Q: What does ML-DFT-r2SCAN give for SrCu2Zn5 (space group Immm)?
A: The shear modulus G is 25 GPa.

Q: What does ML-DFT-r2SCAN give for Hf6AlVC8 (space group Fm-3m)?
A: The shear modulus G is 180 GPa.

Q: What does ML-DFT-r2SCAN give for La2Co12P7 (space group P-6)?
A: The shear modulus G is 101 GPa.

Q: What does ML-DFT-r2SCAN give for Pd2OF3 (space group Pm)?
A: The shear modulus G is 27 GPa.

Task: estimate the ML-DFT-r2SCAN result for Y5HfCu4 (space group P4/mmm).
Answer: shear modulus G 36 GPa

Q: What does ML-DFT-r2SCAN give for NH4LiSeO4 (space group Pna21)?
A: The shear modulus G is 13 GPa.

Q: What does ML-r2SCAN+rVV10 give for CsRbNaP (space group P-3m1)?
A: The shear modulus G is 8 GPa.

Task: estimate the ML-DFT-r2SCAN result for LaB3O6 (space group C2/c).
Answer: shear modulus G 57 GPa

Q: What does ML-DFT-r2SCAN give for GaCoPdPt (space group Ima2)?
A: The shear modulus G is 62 GPa.

Task: estimate the ML-r2SCAN+U result for MnPtRh2O6 (space group R3).
Answer: shear modulus G 77 GPa

Task: estimate the ML-DFT-r2SCAN result for Ce6Ni3Te8S4 (space group Pm).
Answer: shear modulus G 30 GPa

Q: What does ML-DFT-r2SCAN give for KTi10CuTe8Se2 (space group R-3m)?
A: The shear modulus G is 35 GPa.

Q: What does ML-DFT-r2SCAN give for La3Ti4Ge4 (space group P2/m)?
A: The shear modulus G is 47 GPa.

Q: What does ML-DFT-r2SCAN give for Y4Ga8Fe2Ir3Rh (space group C2)?
A: The shear modulus G is 46 GPa.

Q: What does ML-r2SCAN+rVV10 give for NH4OCN (space group P4/nmm)?
A: The shear modulus G is 10 GPa.

Task: estimate the ML-r2SCAN+rVV10 result for Li2AgNbS4 (space group Pmn21).
Answer: shear modulus G 11 GPa

Task: estimate the ML-DFT-r2SCAN result for Mn2Fe3Rh3 (space group P-4m2).
Answer: shear modulus G 80 GPa

Task: estimate the ML-DFT-r2SCAN result for BeGa2C2 (space group P-4m2).
Answer: shear modulus G 126 GPa

Q: What does ML-r2SCAN+rVV10 give for Cs3CeAc3S8 (space group P21/m)?
A: The shear modulus G is 17 GPa.

Q: What does ML-r2SCAN+rVV10 give for Hf(HPO4)F2 (space group C2/m)?
A: The shear modulus G is 30 GPa.

Q: What does ML-DFT-r2SCAN give for As2Sn2Se5 (space group P-3m1)?
A: The shear modulus G is 21 GPa.

Q: What does ML-DFT-r2SCAN give for CoMn3 (space group Pmmn)?
A: The shear modulus G is 61 GPa.

Q: What does ML-r2SCAN+rVV10 give for C3H8CaNO7P (space group P21)?
A: The shear modulus G is 19 GPa.

Q: What does ML-DFT-r2SCAN give for MgRh2Zn (space group Fm-3m)?
A: The shear modulus G is 72 GPa.